1. Mg₂Rh₂Ti [Cmmm, no. 65]: ML-r²SCAN ωp 3.82 eV
2. SnTeIr3Pd6S7 [Pm]: ML-r2SCAN, from the Fermi surface ⟨ωp⟩ 1.82 eV
3. IrRu₂Sc₂ [P4/mbm, no. 127]: ML-r²SCAN ωp 4.12 eV
4. GaN₄Zr₈ [I4/m, no. 87]: ML-r²SCAN ωp 2.66 eV
5. Mg₂PdZn₃ [R-3m, no. 166]: ML-r²SCAN ωp 6.17 eV
6. EuGe₇Mg₃ [R-3c, no. 167]: ML-r²SCAN ωp 2.38 eV
7. MgIn12Si3 [Pmmm]: ML-r²SCAN ωp 6.63 eV
8. HfNi₇P₂ [I4/mmm, no. 139]: ML-r²SCAN ωp 3.45 eV
9. CoFe₁₀MoY [Imm2, no. 44]: ML-r²SCAN ωp 2.73 eV
10. Ca9Al6Zn9Bi3Pd4 [P-62m]: ML-r²SCAN ωp 3.10 eV
11. La₅S₄Se [Immm, no. 71]: ML-r2SCAN+rVV10 ωp 5.20 eV
12. Fe₆GaTa₅ [Pbcm, no. 57]: ML-r²SCAN ωp 2.28 eV
13. Zr2V2C3 [Pm]: ML-r²SCAN ωp 2.87 eV
14. CuFe₂La₃ [P2₁/m, no. 11]: ML-r²SCAN ωp 1.83 eV
15. FeGe₄Ni₃ [R3, no. 146]: ML-r²SCAN ωp 2.33 eV
16. Mo₃V₈Zr [C2, no. 5]: ML-r²SCAN ωp 2.96 eV
17. CuNi₄Si [P-4m2, no. 115]: ML-r²SCAN ωp 4.76 eV
18. Mg₃Pd₁₀Ti₅V₂ [P4/mmm, no. 123]: ML-r²SCAN ωp 2.88 eV
19. Ba₆Co₅Cu [Immm, no. 71]: ML-r²SCAN ωp 1.70 eV
20. GeHo₅Mo₂Rh₃Te₅ [I23, no. 197]: ML-r²SCAN ωp 1.30 eV
21. MgIr12B6 [R32]: ML-r²SCAN ωp 2.48 eV
22. AlGe₈ [R-3m, no. 166]: ML-r²SCAN ωp 2.70 eV
23. GeNbPd₅Rh₃Ta₂ [P-3m1, no. 164]: ML-r²SCAN ωp 3.16 eV
24. La2MgNi2 [P4/mbm]: ML-r2SCAN, from the Fermi surface ⟨ωp⟩ 3.23 eV
25. Ca₄Mg₂SnY₂ [P6/mmm, no. 191]: ML-r2SCAN, from the Fermi surface ⟨ωp⟩ 2.26 eV
26. MgPa4O10 [P-1]: ML-r²SCAN ωp 0.79 eV
27. Ag₄Ca₄Sr₃ [Immm, no. 71]: ML-r²SCAN ωp 3.16 eV
28. Bi₂N₉O₅Ti₁₆ [Pm-3m, no. 221]: ML-r²SCAN intraband plasma energy at the r2SCAN level 3.67 eV
29. GaMg₆N [R-3, no. 148]: ML-r²SCAN ωp 4.67 eV
30. La6CoRhNi2 [R3]: ML-r²SCAN ωp 2.29 eV
31. Sb₂Sc₇Te₂ [Imm2, no. 44]: ML-r2SCAN+rVV10 ωp 1.70 eV
32. Co₂CuPd₂Zr [C2/c, no. 15]: ML-r²SCAN ωp 3.38 eV